At the ML-r2SCAN meta-GGA level, Sc2BeZnN in P-62m shows a Drude plasma energy ħΩ_p of 3.70 eV.

At the ML-r2SCAN meta-GGA level, Mg4Ga6Ag2Po3 in Pm-3m shows a Drude plasma energy ħΩ_p of 4.39 eV.

At the ML-r2SCAN meta-GGA level, ScPt8Zn2 in C2/m shows a Drude plasma energy ħΩ_p of 3.06 eV.

According to ML-r2SCAN meta-GGA, YCoGa3 in Pnma, #62 has a Drude plasma energy ħΩ_p of 2.86 eV.

At the ML-r2SCAN meta-GGA level, Ag3SnF8 in C222, #21 shows a Drude plasma energy ħΩ_p of 0.62 eV.

According to ML-r2SCAN meta-GGA, Sc2NbNi in P4/mmm, #123 has a Drude plasma energy ħΩ_p of 4.40 eV.

According to ML-r2SCAN meta-GGA, Y2MgIr2 in P4/mbm, #127 has a Drude plasma energy ħΩ_p of 3.31 eV.

At the ML-r2SCAN meta-GGA level, Ti5Fe5Co8Si2 in R-3c shows a Drude plasma energy ħΩ_p of 2.32 eV.

At the ML-r2SCAN meta-GGA level, Sc14Fe6PdC3 in P-31m, #162 shows a Drude plasma energy ħΩ_p of 1.39 eV.

According to ML-r2SCAN meta-GGA, Eu2CdSi2O7 in P2_1/m, #11 has a Drude plasma energy ħΩ_p of 0.47 eV.

At the ML-r2SCAN meta-GGA level, Sc4PdInAl2 in R-3m, #166 shows a Drude plasma energy ħΩ_p of 3.22 eV.

According to ML-r2SCAN meta-GGA, InPt3 in I4/m, #87 has a Drude plasma energy ħΩ_p of 3.82 eV.

According to ML-r2SCAN meta-GGA, TiPt6Al in P4/mmm, #123 has a Drude plasma energy ħΩ_p of 3.42 eV.

According to ML-r2SCAN meta-GGA, Al3Zn17Ni7Pd3 in C2/m, #12 has a Drude plasma energy ħΩ_p of 4.83 eV.

At the ML-r2SCAN meta-GGA level, MoRh4CuGa2 in P3m1, #156 shows a Drude plasma energy ħΩ_p of 3.47 eV.

According to ML-r2SCAN meta-GGA, Ca2RuZn3 in R-3m has a Drude plasma energy ħΩ_p of 4.07 eV.

At the ML-r²SCAN+rVV10 level, NbCuAu3As3 in P-6, #174 shows a Drude plasma energy ħΩ_p of 2.60 eV.

According to ML-r2SCAN meta-GGA, WRh4Au3 in R-3m, #166 has a Drude plasma energy ħΩ_p of 4.14 eV.

According to ML-r2SCAN meta-GGA, RhCo5Zn2 in I4/mmm, #139 has a Drude plasma energy ħΩ_p of 5.21 eV.

At the ML-r2SCAN meta-GGA level, VZr3Ag2 in Pnma shows a Drude plasma energy ħΩ_p of 1.93 eV.

According to ML-r2SCAN meta-GGA, YScMg2Au4 in I4/mmm, #139 has a Drude plasma energy ħΩ_p of 5.94 eV.

According to ML-r²SCAN+rVV10, CuHg2GaTe4 in I-4, #82 has a Drude plasma energy ħΩ_p of 0.93 eV.

At the ML-r²SCAN+rVV10 level, La4AuAsTe2 in P2/m, #10 shows a Drude plasma energy ħΩ_p of 2.19 eV.

At the ML-r2SCAN meta-GGA level, Mg4Au5 in P4/nmm, #129 shows a Drude plasma energy ħΩ_p of 6.95 eV.

According to ML-r²SCAN+rVV10, LiSb2S4 in Fd-3m, #227 has a Drude plasma energy ħΩ_p of 2.21 eV.

According to ML-r2SCAN meta-GGA, Co4SiSb2 in P6_3/mmc, #194 has a Drude plasma energy ħΩ_p of 3.33 eV.

According to ML-r2SCAN meta-GGA, LaNiPdGa2 in P4_2/nmc, #137 has a Drude plasma energy ħΩ_p of 4.37 eV.

According to ML-r2SCAN meta-GGA, Mg9NbAl3Ir8Au12 in P2/m, #10 has a Drude plasma energy ħΩ_p of 4.25 eV.

At the ML-r²SCAN+rVV10 level, HgSn7Se14 in R-3, #148 shows a Drude plasma energy ħΩ_p of 1.54 eV.

At the ML-r2SCAN meta-GGA level, Sn4Ge in Imma shows a Drude plasma energy ħΩ_p of 2.16 eV.

At the ML-r2SCAN meta-GGA level, Ta3Nb2Co2 in C2/m, #12 shows a Drude plasma energy ħΩ_p of 3.45 eV.

At the ML-r2SCAN meta-GGA level, V4W4Mo3 in C2221 shows a Drude plasma energy ħΩ_p of 6.05 eV.